Estimated by a model fitted to DFT

Within ML-r²SCAN+rVV10, lanthanum tristannide (100)/zinc oxide (10$\bar{1}$0) (remark: this method failed a lab check: work of separation) is found to have an ideal work of separation (W$_{sep}$) of 1.6 J/m2.
scandium monosilicide (001)/trigonal silica(10$\bar{1}$0) was studied in ML-r²SCAN+rVV10 (remark: this method failed a lab check: work of separation), where its ideal work of separation (W$_{sep}$) equals 2.7 J/m2.
Within ML-r²SCAN+rVV10, tungsten carbide (10$\bar{1}$0)/hafnium monosilicide (001) is found to have an ideal work of separation (W$_{sep}$) of 3.25 J/m2.
Within ML-r²SCAN+rVV10, P42/mnm RuO2(100) on I4/mcm V5Si3(100) is found to have an ideal work of separation (W$_{sep}$) of 5.2 J/m2.